Surrogate-model predictions for known or invented materials:

ZnAlAsSe (space group R3m), Li-on-Zn substitution by ML-r2SCAN with HSE06 band edges (remark: further charges may be stable) => transition level above valence band (0/-1) 0.35 eV
gallium(III) sulfide (space group Imm2), As-on-S substitution by ML-HSE06 hybrid DFT (remark: further charges may be stable) => transition level above valence band (0/-1) 0.84 eV
HgP2 (space group P4_32_12), C-on-P substitution by ML-r2SCAN with HSE06 band edges (remark: further charges may be stable) => transition level above valence band (0/-1) 0.33 eV
Sr6ZrO8 (space group Fm-3m), Li-on-Sr substitution by ML-DD-RSH-CAM (remark: further charges may be stable) => transition level above valence band (0/-1) 2.26 eV